Estimates for ideal, clean interfaces

| crystal | functional | remark | work of separation per unit area [J m-2] |
|---|---|---|---|
| Fm-3m PtSn2(110) on P213 CoSi(100) | ML-predicted r2SCAN+rVV10 | - | 1.94 |
| B2 TbMg(110)/cubic NaF(100) junction | ML-predicted r2SCAN+rVV10 | this method failed a lab check: work of separation | 0.45 |